Approximate values from a learned model for real and hypothetical materials:

amorphous Si61Ta33Sc6 oxynitride with 17% N; ML-r²SCAN (remark: a learned potential made the glass); estimated E$_{g}$ including tail states 2.87 eV
amorphous Si55La32Y13 oxynitride with 6% N; ML-HSE06 (remark: a learned potential made the glass); estimated E$_{g}$ including tail states 5.14 eV
amorphous silicon scandium lanthanum oxynitride (Si$_{0.92}$Sc$_{0.07}$La$_{0.01}$O$_{1.063}$N$_{0.598}$); ML-r²SCAN (remark: a learned potential made the glass); estimated E$_{g}$ including tail states 3.19 eV
amorphous Sb88Mg12 oxide; ML-HSE06 (remark: a learned potential made the glass); estimated E$_{g}$ including tail states 3.46 eV
amorphous As39La38Al23 oxynitride with 15% N; ML-HSE06 (remark: a learned potential made the glass); estimated E$_{g}$ including tail states 4.20 eV
amorphous silicon yttrium lanthanum oxynitride (Si$_{0.78}$Y$_{0.14}$La$_{0.08}$O$_{1.15}$N$_{0.493}$); ML-r²SCAN (remark: a learned potential made the glass); estimated E$_{g}$ including tail states 3.51 eV
amorphous Sb$_{0.42}$Te$_{0.33}$Si$_{0.15}$Ge$_{0.1}$; ML-r2SCAN+D3 (remark: a learned potential made the glass); estimated E$_{g}$ excluding tail states 1.02 eV
amorphous Se$_{0.63}$As$_{0.23}$S$_{0.09}$Te$_{0.05}$; ML-r2SCAN+D3 (remark: a learned potential made the glass); estimated E$_{g}$ excluding tail states 1.58 eV